Machine-learning estimates for possibly hypothetical materials (not calculations)

Calculations on C13H22O (space group No. 2) with ML-r2SCAN+rVV10 yield a hole eff. mass of 11.3 m0.

With ML-r²SCAN, we obtain for ZnV2O6 (space group No. 205) a hole eff. mass of 4.1 m0.

Calculations on SrGaO2 (space group No. 6) with ML-r2SCAN+rVV10 yield a hole eff. mass of 1.20 m0.

Calculations on Rb2SiTeO6 (space group No. 146) with ML-r²SCAN yield a hole eff. mass of 13.6 m0.

Calculations on C19H17AuO (space group No. 4) with ML-r2SCAN+rVV10 yield a hole eff. mass of 7.2 m0.

Calculations on Nd2OTeF2 (space group No. 176) with ML-r²SCAN yield a hole eff. mass of 1.00 m0.

With ML-r²SCAN, we obtain for ScAcNa3B3O9 (space group No. 1) a hole eff. mass of 4.2 m0.

Calculations on In7Sb7TeSe23 (space group R32) with ML-r2SCAN+rVV10 yield a hole eff. mass of 1.49 m0.

Calculations on ZnBe2S3 (space group Cmc21) with an ML model of a calculation of effective masses (r2SCAN on HSE06+D3's structure, without spin-orbit coupling) yield a mean hole effective mass mh* of 0.87 m0.

With ML-r²SCAN, we obtain for Zn12K2Te3As2S15 (space group No. 115) a hole eff. mass of 0.78 m0.

With ML-r2SCAN+rVV10, we obtain for PH4K5Zn4Sn5O17 (space group No. 119) a hole eff. mass of 5.1 m0.

Calculations on RuOCl2 (space group No. 71) with ML-r2SCAN+rVV10 yield a hole eff. mass of 0.43 m0.

Calculations on Cs3OBr (space group No. 221) with ML-r²SCAN yield a hole eff. mass of 1.48 m0.

With ML-r²SCAN, we obtain for ZnCaSi2P4 (space group No. 82) a hole eff. mass of 0.65 m0.

With ML-r2SCAN+rVV10, we obtain for Th3SbAs3 (space group No. 198) a hole eff. mass of 0.65 m0.

With ML-HSE06 with spin-orbit coupling where it matters, averaged at 300 K, over all directions, we obtain for LaLiF4 (space group No. 88) an average hole effective mass (HSE06) of 8.0 m0.

Calculations on BiCa3NaO6 (space group No. 167) with ML-r²SCAN yield a hole eff. mass of 3.6 m0.

Calculations on C14H12Cl2N2O (space group P-1) with ML-r2SCAN+rVV10 yield a hole eff. mass of 8.2 m0.

Calculations on Nb2O(PO4)2 (space group Cmce) with ML-r²SCAN yield a hole eff. mass of 4.4 m0.

With ML-r²SCAN, we obtain for (SF3)(BF4) (trifluorosulfonium tetrafluoroborate) (space group No. 198) a hole eff. mass of 31.7 m0.

Calculations on AgLaO2 (space group No. 166) with ML-r²SCAN yield a hole eff. mass of 2.47 m0.

With ML-r2SCAN+U, we obtain for LaYCr2O6 (space group Pmc21) a hole eff. mass of 6.2 m0.

Calculations on C12H14Cl2 (space group No. 14) with ML-r2SCAN+rVV10 yield a hole eff. mass of 5.2 m0.

With ML-HSE06 with spin-orbit coupling where it matters, averaged at 300 K, over all directions, we obtain for ZrSr3Se5 (space group No. 15) an average hole effective mass (HSE06) of 0.72 m0.

With ML-r2SCAN+U+rVV10, we obtain for InRb2Cl4F2 (space group No. 148) a hole eff. mass of 7.0 m0.

Calculations on KIr5S8 (space group Cm) with ML-HSE06 with spin-orbit coupling where it matters, averaged at 300 K, over all directions yield an average hole effective mass (HSE06) of 1.28 m0.

With ML-r²SCAN, we obtain for AlAsO3 (aluminum arsenite) (space group No. 160) a hole eff. mass of 1.83 m0.

Calculations on Zn3O5C (space group No. 10) with ML-r2SCAN+rVV10 yield a hole eff. mass of 1.84 m0.

With ML-r²SCAN, we obtain for RhZnBeKF8 (space group No. 84) a hole eff. mass of 14.9 m0.

With ML-r²SCAN, we obtain for Cd4FeSe5 (space group Cm) a hole eff. mass of 2.98 m0.

With ML-r2SCAN+rVV10, we obtain for MnMoO4 (space group P2/c) a hole eff. mass of 4.2 m0.

With ML-r2SCAN+rVV10, we obtain for Ag4Cl3Br (space group I-42m) a hole eff. mass of 1.46 m0.